Machine-learning estimates for materials that may not exist.

At the ML-r2SCAN+rVV10 level, the (0001) surface of Bi4As2S3 [P-3m1] (from the bulk band edges) shows an ionization potential of 6.08 eV.
At the ML-r²SCAN level, c-BN(110) covered by TaGe₂ shows an interface energy of 3.79 J/m².
At the ML-r²SCAN level, Ca4B6O13 [P43212] shows a shear modulus of 68 GPa.
According to ML-r2SCAN+rVV10 with HSE06 band edges, the point defect In_Ga in orthorhombic indium gallium antimonide InGa₄Sb₅ [Imm2] (Δμ at the growth limit of lowest defect ΔH_f) (remark: further charges may be stable) has a formation energy with Fermi level in mid gap of 0.02 eV.
According to ML-r2SCAN+rVV10, P4/mmm FeNi(101) on P4/nmm LaCuOSe(102) (remark: this method failed a lab check) has a work of separation of 1.70 J/m².
According to ML-r2SCAN with hybrid band edges, the Sm₀.₈Si₀.₂O₁.₃₇N₀.₁₅/Si interface (remark: a learned potential made the glass; this method failed a lab check; 4f levels left out) has an electron barrier of 1.78 eV.
According to ML-r2SCAN+rVV10, LiZr2RhCoCuSn2 [R3m] has a formation energy of -0.56 eV/atom.
At the ML-HSE06 with spin-orbit coupling where it matters, averaged at 300 K, over all directions level, trigonal mercury gallium sulfide HgGa₂S₂ [P3̄m1] shows a mean hole mass in HSE06 of 0.40 mₑ.